Estimated by a model fitted to DFT

Q: What does ML-HSE give for vanadium migration by the interstitial mechanism in SiO2 in P3221 (α-quartz, charge 0)?
A: The migration barrier is 0.7 eV.

Task: estimate the surrogate r²SCAN result for vanadium hopping between interstitial positions in rhombohedral LiTaO3 in R3c (q = +2).
Answer: migration barrier 2.02 eV

Task: estimate the estimated HSE result for nitrogen hopping between interstitial positions in 3C-SiC in F-43m (q = -1).
Answer: migration barrier 2.47 eV

Task: estimate the ML-estimated r²SCAN result for palladium hopping between interstitial positions in fluorite-type CaF2 in Fm-3m (q = 0).
Answer: migration barrier 0.8 eV